# ML estimates for possibly hypothetical materials

Within ML-DFT (r2SCAN), a (110)-oriented monoclinic ZnSr₂Ge₂OS₆ surface (C2/c, No. 15) (from the bulk band edges) is found to have an ionization potential (IP) of 6.57 eV. a (110)-oriented orthorhombic Zn₂Y₂Se₅ surface (C222₁, No. 20) (from the bulk band edges) was studied in ML-hybrid DFT (HSE06), where its ionization potential (IP) equals 6.02 eV. a (0001)-oriented trigonal Ag₂YGdO₄ surface (P-3m1, No. 164) (from the bulk band edges) was studied in ML-DFT (r2SCAN), where its ionization potential (IP) equals 4.20 eV. a (0001)-oriented rhombohedral Ba₂NI surface (R-3m, No. 166) (from the bulk band edges) was studied in ML-r2SCAN+rVV10, where its ionization potential (IP) equals 5.19 eV. Within ML-hybrid DFT (HSE06), a (10-10)-oriented hexagonal ScLiS₂ surface (P6₃mc, No. 186) (from the bulk band edges) is found to have an ionization potential (IP) of 6.38 eV. The (101) surface of Eu2BN2Cl (Pnma) (from the bulk band edges) was studied in ML-DFT (r2SCAN), where its ionization potential (IP) equals 2.19 eV. a (10-10)-oriented hexagonal Ga₄BaO₇ surface (P6₃/m, No. 176) (from the bulk band edges) was studied in ML-hybrid DFT (HSE06), where its ionization potential (IP) equals 7.29 eV. Within ML-DFT (r2SCAN), the (100) face of monoclinic Li₃VO₄ (lithium orthovanadate) (C2/c, No. 15) (from the bulk band edges) is found to have an ionization potential (IP) of 6.37 eV. a (01-15)-oriented rhombohedral YCuO₂ surface (R-3m, No. 166) (from the bulk band edges) was studied in ML-DFT (r2SCAN), where its ionization potential (IP) equals 4.63 eV. Within ML-DFT (r2SCAN), a (210)-oriented tetragonal WCdSr₂O₆ surface (I4/m, No. 87) (from the bulk band edges) is found to have an ionization potential (IP) of 6.46 eV. Within ML-DFT (r2SCAN), a (331)-oriented cubic NbGaBa₂S₆ surface (Fm-3m, No. 225) (from the bulk band edges) is found to have an ionization potential (IP) of 5.58 eV. The (10-1) surface of BaReAsO7 (P21) (from the bulk band edges) was studied in ML-DFT (r2SCAN), where its ionization potential (IP) equals 8.07 eV. Within ML-r2SCAN+rVV10, a (10-1)-oriented monoclinic SnBa₂S₂Se₂ surface (P2₁/m, No. 11) (from the bulk band edges) is found to have an ionization potential (IP) of 4.54 eV. a (110)-oriented monoclinic Mo₄Y₂BaO₁₆ surface (C2/c, No. 15) (from the bulk band edges) was studied in ML-DFT (r2SCAN), where its ionization potential (IP) equals 7.86 eV. The (101) surface of SrPrAgS3 (Pnma) (from the bulk band edges) was studied in ML-hybrid DFT (HSE06) (remark: 4f levels left out), where its ionization potential (IP) equals 6.39 eV. Within ML-hybrid DFT (HSE06), a (001)-oriented tetragonal SnCrMn₂Ba₂O₉ surface (P4bm, No. 100) (from the bulk band edges) is found to have an ionization potential (IP) of 4.51 eV. The (001) surface of MgMnO3 (Pnma) (from the bulk band edges) was studied in ML-hybrid DFT (HSE06), where its ionization potential (IP) equals 7.69 eV. Within ML-DFT (r2SCAN), the (011) surface of CuScBr5 (P-1) (from the bulk band edges) is found to have an ionization potential (IP) of 7.08 eV. Within ML-hybrid DFT (HSE06), a (010)-oriented monoclinic Ga₂Cd₂S₆ surface (C2/m, No. 12) (from the bulk band edges) is found to have an ionization potential (IP) of 6.16 eV. a (0001)-oriented rhombohedral Au₅Ag₃S₄ surface (R-3m, No. 166) (from the bulk band edges) was studied in ML-r2SCAN+rVV10, where its ionization potential (IP) equals 5.73 eV. Within ML-hybrid DFT (HSE06), a (310)-oriented monoclinic NiCu₂O₄ surface (C2/c, No. 15) (from the bulk band edges) is found to have an ionization potential (IP) of 7.51 eV. a (110)-oriented Lu₃Ga₅O₁₂ garnet surface (from the bulk band edges) was studied in ML-r2SCAN+U, where its ionization potential (IP) equals 7.26 eV. a (010)-oriented orthorhombic HfZnBa₂Se₅ surface (Cmc2₁, No. 36) (from the bulk band edges) was studied in ML-hybrid DFT (HSE06), where its ionization potential (IP) equals 6.28 eV. Within ML-hybrid DFT (HSE06), a (0001)-oriented trigonal TiGa₂Ba₃O₈ surface (P-3m1, No. 164) (from the bulk band edges) is found to have an ionization potential (IP) of 5.23 eV.